Estimated by a model fitted to DFT

We ran estimated HSE06 on the Cd_Hf–V_Hf complex in baddeleyite-type hafnium dioxide and found that its E_bind ((Cd_Hf-V_Hf)′′′′ from Cd_Hf′′ + V_Hf′′, energy cost of separating the pair) is -0.14 eV.